Surrogate-model predictions for possibly hypothetical materials.

According to ML-r2SCAN0, Ca<sub>4</sub>As<sub>6</sub>O<sub>19</sub> (space group I23, no. 197) (remark: without LO-TO splitting) has a highest-frequency Γ mode without LO–TO splitting of 888 cm-1. According to an ML model of a dielectric-dependent hybrid with spin–orbit coupling, a β-Al<sub>0.5</sub>In<sub>0.25</sub>Ga<sub>1.25</sub>O<sub>3</sub>/β-Al<sub>0.75</sub>Ga<sub>1.25</sub>O<sub>3</sub> heterostructure, pseudomorphic on β-Al<sub>0.5</sub>Ga<sub>1.5</sub>O<sub>3</sub>(−201) (remark: this method failed a lab check) has a barrier height for electrons going from β-Al<sub>0.5</sub>In<sub>0.25</sub>Ga<sub>1.25</sub>O<sub>3</sub> to β-Al<sub>0.75</sub>Ga<sub>1.25</sub>O<sub>3</sub> of 0.35 eV.